# Learned estimates of DFT results for possibly hypothetical materials (not simulated directly)

## BiAl0.75Sc0.25O3/Ba0.5Pb0.5TiO3 heterojunction, pseudomorphic on KTaO3(001)
an ML model of a dielectric-dependent hybrid + spin-orbit coupling results
remark: this method failed a lab check
conduction band offset ΔE_c (positive if lower in the first layer): -0.26 eV

## La0.5Y0.5InO3/KTa0.25Nb0.75O3 on NaTaO3(001)
an ML model of a dielectric-dependent hybrid + spin-orbit coupling results
remark: this method failed a lab check
valence band offset ΔE_v (positive if lower in the second layer): 0.33 eV